Surrogate-model predictions

tin(110) [I4₁/amd] grown on germanium(100) [Fd3̄m] by ML-r2SCAN+rVV10 (remark: this method failed a lab check: work of separation) -> ideal work of separation (W_sep) 1.42 J m⁻²
Mo₅Ge₃(100) [I4/mcm] grown on YZn(100) [Pm3̄m] by ML-r2SCAN+rVV10 -> ideal work of separation (W_sep) 2.86 J m⁻²
YNi₂(110) [Fd3̄m] grown on ScPt(110) [Pm3̄m] by ML-r2SCAN+rVV10 -> ideal work of separation (W_sep) 2.98 J m⁻²
PdHg(110) [P4/mmm] grown on RbLaO₂(0001) [R3̄m] by ML-r2SCAN+rVV10 (remark: this method failed a lab check: work of separation) -> ideal work of separation (W_sep) 0.39 J m⁻²
cadmium oxide (100) [Fm3̄m] grown on SrBiO₃(101̄) [P2₁/c] by ML-r2SCAN+rVV10 -> ideal work of separation (W_sep) 1.29 J m⁻²
Co₂MnSi(110) [Fm3̄m] grown on Sc₅Si₃(101̄0) [P6₃/mcm] by ML-r2SCAN+rVV10 -> ideal work of separation (W_sep) 3.62 J m⁻²
titanium aluminide (101) [P4/mmm] grown on aluminum arsenide (110) [F4̄3m] by ML-r2SCAN+rVV10 (remark: this method failed a lab check: work of separation) -> ideal work of separation (W_sep) 1.86 J m⁻²
tantalum(100) [Im3̄m] grown on copper germanide (001) [Pmmn] by ML-r2SCAN+rVV10 -> ideal work of separation (W_sep) 3.78 J m⁻²
tungsten(110) [Im3̄m] grown on molybdenum trioxide (100) [Pnma] by ML-r2SCAN+rVV10 (remark: this method failed a lab check: work of separation) -> ideal work of separation (W_sep) 2.22 J m⁻²
Pm-3n Mo3Ge(100) on P63/mmc CaIn2P2(0001) by ML-r2SCAN+rVV10 (remark: this method failed a lab check: work of separation) -> ideal work of separation (W_sep) 2.73 J m⁻²
I4/mcm Mo5Si3(110) on Pm-3m NdHg(110) by ML-r2SCAN+rVV10 -> ideal work of separation (W_sep) 2.56 J m⁻²
titanium disilicide (111) (C49 type) covered by scandium(0001) by ML-r2SCAN+rVV10 (remark: this method has passed no lab check, and failed one on pairs that react) -> separation work 3.44 J m⁻²